AuVO3 in Pbcm, interstitial F by an ML model of the study of a defect (r2SCAN+rVV10, against HSE06's band edges) (remark: further charges may be stable) -> defect's formation energy in mid-gap, under the growth that favours it 0.88 eV
Sr6BiN12 in R-3, #148, Bi_Sr–Sr_Bi double antisite, charge: 0 by ML-r2SCAN -> energy to exchange two nearby atoms 2.19 eV
hexagonal La10Si8O3(10-10)/orthorhombic MoO3(100) interface by ML-r2SCAN+rVV10 with HSE06 band edges (remark: this method failed a lab check) -> electron barrier 0.25 eV
Ca2AlLaO6 in R3m, #160 by ML-r2SCAN -> hole mass 2.38 m_e
glassy Al2O3–CaO–ZrO2 (52.7 mol% Al2O3, 29 mol% CaO, 18.3 mol% ZrO2) by ML-r2SCAN (remark: a learned potential made the glass) -> static dielectric constant 10.8
K12Nb8O19 in I4/m, #87 by ML-r2SCAN -> shear modulus 38.6 GPa
CsVO2(SeO3) in P21, #4 by ML-HSE06 -> predicted band gap 4.33 eV
Pb7HgCr8O32 in P1, (001) surface by ML-r2SCAN -> ionization potential 7.29 eV
Mg2TiSiN4 in Pc, (010) surface by ML-r2SCAN+rVV10 -> ionization potential 4.66 eV
glassy Sc2O3–SiO2–MgO–TiO2 (36.1 mol% Sc2O3, 31.3 mol% SiO2, 19 mol% MgO, 13.6 mol% TiO2) by ML-r2SCAN (remark: a learned potential made the glass) -> formation energy -3.31 eV/atom
AcSbS3 in C2/c, interstitial Zn by an ML model of the study of a defect (r2SCAN+rVV10, against HSE06's band edges) (remark: further charges may be stable) -> defect's formation energy in mid-gap, under the growth that favours it 1.55 eV
BaPbTeIF in P4/nmm, interstitial H by an ML model of the study of a defect (r2SCAN, against HSE06's band edges) (remark: further charges may be stable) -> defect's formation energy in mid-gap, under the growth that favours it 1.81 eV